ML-r2SCAN gives V<sub>6</sub>CoSi (Pm-3, #200) a C<sub>abs</sub>/V of a small sphere in water (400–700 nm) of 10.7 μm²/μm³.
ML-r2SCAN gives Ac<sub>4</sub>Zn<sub>2</sub>Sn<sub>5</sub> (P2/c, #13) a C<sub>abs</sub>/V of a small sphere in water (400–700 nm) of 14.1 μm²/μm³.
ML-r2SCAN gives YOs4As12 (Im-3) a C<sub>abs</sub>/V of a small sphere in water (400–700 nm) of 5.92 μm²/μm³.
ML-r2SCAN gives Ta<sub>12</sub>Mo<sub>3</sub>As<sub>4</sub>Pb<sub>10</sub> (P2<sub>1</sub>/m, #11) a C<sub>abs</sub>/V of a small sphere in water (400–700 nm) of 10.7 μm²/μm³.
ML-r2SCAN gives La<sub>2</sub>Cr<sub>3</sub>Ge (P6<sub>3</sub>/mmc, #194) a C<sub>abs</sub>/V of a small sphere in water (400–700 nm) of 13.3 μm²/μm³.
ML-r2SCAN predicts that La3CuAu2 (Cmce) has a C<sub>abs</sub>/V of a small sphere in water (400–700 nm) of 27.8 μm²/μm³.
ML-r2SCAN predicts that Y<sub>3</sub>Pd<sub>2</sub>Ge (P-3m1, #164) has a C<sub>abs</sub>/V of a small sphere in water (400–700 nm) of 21.7 μm²/μm³.
ML-r2SCAN predicts that Pt<sub>9</sub>InAl<sub>2</sub> (P2/m, #10) has a C<sub>abs</sub>/V of a small sphere in water (400–700 nm) of 11.3 μm²/μm³.
ML-r2SCAN+rVV10 predicts that Ho<sub>6</sub>MnBi<sub>2</sub> (P-62m, #189) has a C<sub>abs</sub>/V of a small sphere in water (400–700 nm) of 16.5 μm²/μm³.
ML-r2SCAN predicts that Ac<sub>2</sub>Zr<sub>3</sub>Rh<sub>2</sub> (C2/m, #12) has a C<sub>abs</sub>/V of a small sphere in water (400–700 nm) of 15.1 μm²/μm³.
ML-r2SCAN gives SrNiIrAs<sub>2</sub> (I-4m2, #119) a C<sub>abs</sub>/V of a small sphere in water (400–700 nm) of 22.2 μm²/μm³.
ML-r2SCAN gives CaIn<sub>3</sub>Ge<sub>4</sub> (P2/c, #13) a C<sub>abs</sub>/V of a small sphere in water (400–700 nm) of 9.5 μm²/μm³.
ML-r2SCAN gives WIrGaPt (F-43m, #216) a C<sub>abs</sub>/V of a small sphere in water (400–700 nm) of 9.02 μm²/μm³.
ML-r2SCAN predicts that Al2V7Pd4 (R-3m) has a C<sub>abs</sub>/V of a small sphere in water (400–700 nm) of 11.3 μm²/μm³.
ML-r2SCAN+rVV10 predicts that Sr<sub>5</sub>Sb<sub>6</sub>Pd<sub>10</sub>Pb<sub>4</sub> (P-31m, #162) has a C<sub>abs</sub>/V of a small sphere in water (400–700 nm) of 21.5 μm²/μm³.
ML-r2SCAN gives CaMgAg<sub>6</sub> (C2/m, #12) a C<sub>abs</sub>/V of a small sphere in water (400–700 nm) of 32.4 μm²/μm³.
ML-r2SCAN predicts that NbAl<sub>2</sub>V<sub>6</sub>Ni<sub>9</sub>Sn<sub>2</sub> (Pm, #6) has a C<sub>abs</sub>/V of a small sphere in water (400–700 nm) of 10.3 μm²/μm³.
ML-r2SCAN+rVV10 predicts that Ba<sub>2</sub>SrBi (P4/mmm, #123) has a C<sub>abs</sub>/V of a small sphere in water (400–700 nm) of 16.7 μm²/μm³.
ML-r2SCAN gives Ni8GaB2 (C2/m) a C<sub>abs</sub>/V of a small sphere in water (400–700 nm) of 19.8 μm²/μm³.
ML-r2SCAN gives HfNiSb<sub>3</sub>S (P-4m2, #115) a C<sub>abs</sub>/V of a small sphere in water (400–700 nm) of 13.6 μm²/μm³.
ML-r2SCAN gives Ca6V4CoNi6Ir6 (Pmmn) a C<sub>abs</sub>/V of a small sphere in water (400–700 nm) of 13.1 μm²/μm³.
ML-r2SCAN gives LaNiAl (P2<sub>1</sub>/c, #14) a C<sub>abs</sub>/V of a small sphere in water (400–700 nm) of 15.5 μm²/μm³.
ML-r2SCAN gives CaCo<sub>2</sub>IrB (P4/mmm, #123) a C<sub>abs</sub>/V of a small sphere in water (400–700 nm) of 15.9 μm²/μm³.
ML-r2SCAN gives LaPd<sub>3</sub>Al<sub>3</sub> (R-3m, #166) a C<sub>abs</sub>/V of a small sphere in water (400–700 nm) of 28.9 μm²/μm³.
ML-r2SCAN gives Mg<sub>2</sub>Mn<sub>3</sub>MoN<sub>8</sub> (Cmmm, #65) a C<sub>abs</sub>/V of a small sphere in water (400–700 nm) of 11.8 μm²/μm³.
ML-r2SCAN predicts that SnPdAs (F-43m) has a C<sub>abs</sub>/V of a small sphere in water (400–700 nm) of 14.8 μm²/μm³.
ML-r2SCAN predicts that Zr<sub>4</sub>RhPd<sub>3</sub> (P4/mmm, #123) has a C<sub>abs</sub>/V of a small sphere in water (400–700 nm) of 24.8 μm²/μm³.
ML-r2SCAN+rVV10 gives Ti<sub>3</sub>Pt<sub>2</sub>S<sub>7</sub> (P-3m1, #164) a C<sub>abs</sub>/V of a small sphere in water (400–700 nm) of 17.1 μm²/μm³.
ML-r2SCAN gives LaNiIn<sub>5</sub> (P4/mmm, #123) a C<sub>abs</sub>/V of a small sphere in water (400–700 nm) of 14.2 μm²/μm³.
ML-r2SCAN gives V<sub>12</sub>MoAl<sub>3</sub> (Pmmm, #47) a C<sub>abs</sub>/V of a small sphere in water (400–700 nm) of 11.5 μm²/μm³.
ML-r2SCAN predicts that NbCuMg (I4mm, #107) has a C<sub>abs</sub>/V of a small sphere in water (400–700 nm) of 14.5 μm²/μm³.
ML-r2SCAN predicts that ZnCuY4 (Cmcm) has a C<sub>abs</sub>/V of a small sphere in water (400–700 nm) of 21.2 μm²/μm³.